Estimates, from a fitted model

Table. ML-estimated Hill shear modulus [GPa].
NiH2 = 60
Ti0.5Ho1.5CS = 81
NiH2S2 (P-3m1, No. 164) = 19.6
VTiTa = 40.0
Eu2S3 = 33.7
Ga2Mg3Si3S12 = 26.9
V3.99CrW0.01 = 47.1
BaAg2Se2 = 18.1
Tb3CsH10 = 26.9
CuSr3ON2 = 38.4
LuBr3 = 9.2
Pb3Zr4S11 = 23.0
BN0.92O0.08 = 117
FeCdNaSe3 (F-43m, No. 216) = 12.2
Zr0.08Ti0.92B1.97 = 255
SrO6Cu7 = 24.5